Machine-learning estimates, not calculations

Calculations on P63/mmc Os(10-10) on C2/m MnPS3(001) with ML-estimated r²SCAN+rVV10 (remark: this method failed a lab check: work of separation) yield a work of separation (WoS) of 1.56 J/m2.
Calculations on gallium(100) on a hafnium nitride (100) substrate with ML-estimated r²SCAN+rVV10 yield a work of separation (WoS) of 1.83 J/m2.
Calculations on P-3m1 Nd2O2Se(0001) on Pnma YCuS2(001) with ML-estimated r²SCAN+rVV10 yield a work of separation (WoS) of 0.67 J/m2.
With ML-estimated r²SCAN+rVV10, we obtain for rhombohedral lanthanum aluminate (11-20) on a boron phosphide (110) substrate a work of separation (WoS) of 2.05 J/m2.
Calculations on CaZnF4(101) on a SrN6(113) substrate with ML-estimated r²SCAN+rVV10 yield a work of separation (WoS) of 0.97 J/m2.
With ML-estimated r²SCAN+rVV10, we obtain for Fm-3m Au(110) on Pm-3m HfIr3(100) a work of separation (WoS) of 4.18 J/m2.
Calculations on MgAg(100) on a c-BN(100) substrate with ML-estimated r²SCAN+rVV10 (remark: this method failed a lab check: work of separation) yield a work of separation (WoS) of 2.26 J/m2.
Calculations on potassium(100) on a bismuth oxybromide (001) substrate with ML-estimated r²SCAN+rVV10 (remark: this method failed a lab check: work of separation) yield a work of separation (WoS) of 0.62 J/m2.
Calculations on zirconium oxysulfide (110) on a beryllium telluride (110) substrate with ML-estimated r²SCAN+rVV10 yield a work of separation (WoS) of 1.13 J/m2.
With ML-estimated r²SCAN+rVV10, we obtain for Zr2N2S(0001) on a silicon carbide (111)B [F-43m] substrate a work of separation (WoS) of 1.59 J/m2.
With ML-estimated r²SCAN+rVV10, we obtain for TiRe(110) on a calcium oxide (100) substrate (remark: this method failed a lab check: work of separation) a work of separation (WoS) of 1.25 J/m2.
With ML-estimated r²SCAN+rVV10, we obtain for holmium nitride (100) on a Ca3PN(100) substrate a work of separation (WoS) of 1.15 J/m2.
With ML-estimated r²SCAN+rVV10, we obtain for barium zincate (01-12) on a MgMoN2(10-12) substrate a work of separation (WoS) of 1.58 J/m2.
With ML-estimated r²SCAN+rVV10, we obtain for silver thioarsenite (11-20) on a lead sulfide (100) substrate a work of separation (WoS) of 0.53 J/m2.
With ML-estimated r²SCAN+rVV10, we obtain for VIr3(111) on a pentamolybdenum trisilicide (101) substrate a work of separation (WoS) of 5.07 J/m2.
Calculations on Ta3Al2C(110) on a Ti3Ge(110) substrate with ML-estimated r²SCAN+rVV10 yield a work of separation (WoS) of 3.39 J/m2.
Calculations on niobium carbide (100) on a Ti2AlN(10-10) substrate with ML-estimated r²SCAN+rVV10 yield a work of separation (WoS) of 1.72 J/m2.
With ML-estimated r²SCAN+rVV10, we obtain for molybdenum phosphide (10-11) on a thallium(10-10) substrate a work of separation (WoS) of 1.78 J/m2.
Calculations on Im-3m Li(100) on Fddd TiSi2(001) with ML-estimated r²SCAN+rVV10 yield a work of separation (WoS) of 1.58 J/m2.
Calculations on osmium diphosphide (101) on a lanthanum oxybromide (001) substrate with ML-estimated r²SCAN+rVV10 yield a work of separation (WoS) of 0.42 J/m2.
Calculations on monoclinic alumina(100) on a germanium selenide (100) substrate with ML-estimated r²SCAN+rVV10 yield a work of separation (WoS) of 0.41 J/m2.
With ML-estimated r²SCAN+rVV10, we obtain for Pm-3m MgAg(110) on C2/m NbTe2(20-1) a work of separation (WoS) of 1.05 J/m2.
With ML-estimated r²SCAN+rVV10, we obtain for Sr2SnS4(100) on a Sr2GeSe4(010) substrate a work of separation (WoS) of 1.1 J/m2.
Calculations on MgRh2O4(100) on a zinc indium telluride (100) substrate with ML-estimated r²SCAN+rVV10 yield a work of separation (WoS) of 1.49 J/m2.